Predictions of a model fitted to DFT for real and hypothetical materials

[ML-HSE06 hybrid DFT] GdZr3NbSn3O16 (Ima2): predicted band gap = 4.4 eV
[ML-r²SCAN with HSE06 band edges] ZrAl3 in contact with AlN(10-10) (remark: this method failed a lab check): electron barrier = 2.4 eV
[ML-r2SCAN meta-GGA] BiGeNbO6 (P-31c): predicted band gap = 2.0 eV
[ML-r2SCAN meta-GGA] crystalline Cr3Hf/amorphous ZrO2 interface (remark: a learned potential made the glass): unrelaxed work of separation = 4.2 J/m²
[ML-r²SCAN+rVV10 with HSE06 band edges] Ir(001) on HfGeO4(001) (scheelite structure): electron barrier = 2.5 eV
[ML-r²SCAN+U] CoPd2ZrO6 (C2/m) (remark: without LO-TO splitting): highest zone-center phonon frequency = 692 cm⁻¹
[ML-r²SCAN+rVV10] Mn14Sn3Bi14Se14O23 (P3m1): formation energy = -1.3 eV per atom
[ML-r2SCAN meta-GGA] Hf2Si on CdTe(001): interface energy = 0.7 J/m²
[ML-r²SCAN with HSE06's shift] amorphous Si36.9Al2La1.2O22.8N37.2 (remark: a learned potential made the glass; this method failed a lab check): predicted Tauc gap = 4.9 eV
[ML-r²SCAN with HSE06 band edges] Li2CN2 (I4/mmm), Ce substitutional on Li (remark: further charges may be stable): transition level above valence band (+1/0) = 3.4 eV
[ML-RPBE] CoGa(31-1) (C2/m): adsorption energy of OH by RPBE = -0.1 eV
[ML-r²SCAN+rVV10 with HSE06 band edges] MoC(10-10)/hexagonal GaN(10-10) stack (remark: this method failed a lab check): electron barrier = 0.9 eV
[ML-HSE06 hybrid DFT] Ba3Sr4O7 (R-3m): electronic permittivity = 3.5
[ML-r²SCAN+rVV10 with HSE06 band edges] BaSe(100) on top of SrSe(100): valence offset (film less substrate) = 0.0 eV
[ML-HSE06 hybrid DFT] Sn2(AsF6)(HF2)F2 (P-1): predicted band gap = 5.5 eV
[ML-r2SCAN meta-GGA] HfSc7Nb21AtN43 (P21/m), (010) surface: ionization potential = 5.2 eV
[ML-r²SCAN+rVV10] BaSn3 (Pm-3m), neutral Ba-site vacancy, Ba-rich: formation energy = 3.1 eV
[ML-r2SCAN meta-GGA] Na2BaO (P4/nmm): shear modulus = 9 GPa
[ML-r²SCAN+rVV10] amorphous Sn16.1Zn9.5Zr5.5Si5.5O63.5 (remark: a learned potential made the glass): Young's modulus = 112 GPa
[ML-r²SCAN+rVV10] RaSr3Ag4I10O2 (C2/m): formation energy = -1.4 eV per atom
[ML-r2SCAN meta-GGA] Ga2W3C6(11-22) (P6322): surface energy = 1.4 J/m²
[ML-r²SCAN+rVV10 with HSE06 band edges] Al(001) coating on LaInO3(100) (orthorhombic perovskite type): electron barrier = 0.8 eV
[ML-r²SCAN+U] BaEuF4 (C2/c): mean electron effective mass = 0.6 electron masses
[an ML model of a learned potential] amorphous GaGeSbTe (atomic ratio Ga:Ge:Sb:Te = 10:24:18:48): density = 5.6 g/cm³
[ML-r2SCAN meta-GGA] Zn3Cd on amorphous HfO2 (remark: a learned potential made the glass): unrelaxed work of separation = 0.7 J/m²
[ML-r2SCAN meta-GGA] VN in contact with InAlP2(001): interface energy = 0.7 J/m²
[ML-r2SCAN meta-GGA] fcc Au, dilute Mo dopant: heat of solution from its element = 1.4 eV
[ML-r²SCAN+rVV10] CaZn4P2O10(001) (Fdd2): ionization potential = 6.9 eV
[ML-r²SCAN+rVV10 with HSE06 band edges] NaYS2(0001) on top of 4H SiC(0001)A: valence offset (film less substrate) = -1.3 eV
[ML-r2SCAN meta-GGA] LiBeAs (P4/nmm): hole mass = 0.4 m_e
[ML-r2SCAN meta-GGA] IrSbSe (P213): hole mass = 0.5 m_e
[ML-HSE06 hybrid DFT] TlAgCd2Te3 (P63/mmc): predicted band gap = 1.1 eV